ML-r²SCAN+rVV10 gives CuZn(110) on LiCl(110) (rock salt structure) (remark: this method failed a lab check) a work of adhesion (at most twice the metal's surface energy) of 0.401 J/m².